ML-r2SCAN+rVV10 with HSE06 band edges gives monolayer ZrS3 on ZrN(100) (remark: this method failed a lab check) an n-type Schottky barrier of 0.19 eV.
ML-r2SCAN+rVV10 with HSE06 band edges gives monolayer ZrS3 on PtTe2 (remark: this method failed a lab check) an n-type Schottky barrier of 0.13 eV.
ML-r2SCAN+rVV10 with HSE06 band edges gives the ZrSe3 monolayer/Zn(0001) interface (remark: this method failed a lab check) an n-type Schottky barrier of 0.40 eV.
ML-r2SCAN+rVV10 with HSE06 band edges predicts that monolayer MoSi2N4 on IrO2(110) (remark: this method failed a lab check) has an n-type Schottky barrier of 1.63 eV.
ML-r2SCAN+rVV10 with HSE06 band edges gives monolayer GaTe on Mg(0001) (remark: this method failed a lab check) an n-type Schottky barrier of 0.44 eV.
ML-r2SCAN+rVV10 with HSE06 band edges gives monolayer Bi2Se3 on Cu(110) (remark: this method failed a lab check) an n-type Schottky barrier of -0.81 eV.
ML-r2SCAN+rVV10 with HSE06 band edges predicts that the PtS2 monolayer/Zn(10-10) interface (remark: this method failed a lab check) has an n-type Schottky barrier of 0.78 eV.
ML-r2SCAN+rVV10 with HSE06 band edges gives the WS2 monolayer/Cu(111) interface (remark: this method failed a lab check) an n-type Schottky barrier of 0.56 eV.
ML-r2SCAN+rVV10 with HSE06 band edges predicts that monolayer PtS2 on Al(100) (remark: this method failed a lab check) has an n-type Schottky barrier of 1.09 eV.
ML-r2SCAN+rVV10 with HSE06 band edges gives the Bi2Se3 monolayer/NiTe2 interface (remark: this method failed a lab check) an n-type Schottky barrier of -0.62 eV.
ML-r2SCAN+rVV10 with HSE06 band edges predicts that the ZrSe2 monolayer/Os(0001) interface (remark: this method failed a lab check) has an n-type Schottky barrier of 0.39 eV.
ML-r2SCAN+rVV10 with HSE06 band edges gives the ZrS2 monolayer/TiN(100) interface (remark: this method failed a lab check) an n-type Schottky barrier of 0.28 eV.
ML-r2SCAN+rVV10 with HSE06 band edges gives the HfSe2 monolayer/Ru(10-11) interface (remark: this method failed a lab check) an n-type Schottky barrier of 0.29 eV.
ML-r2SCAN+rVV10 with HSE06 band edges predicts that the Bi2Se3 monolayer/Ca2N interface (remark: this method failed a lab check) has an n-type Schottky barrier of -0.71 eV.
ML-r2SCAN+rVV10 with HSE06 band edges predicts that monolayer PbI2 on graphite (remark: this method failed a lab check) has an n-type Schottky barrier of 0.23 eV.
ML-r2SCAN+rVV10 with HSE06 band edges gives the SnSe monolayer/RhTe2 interface (remark: this method failed a lab check) an n-type Schottky barrier of 1.31 eV.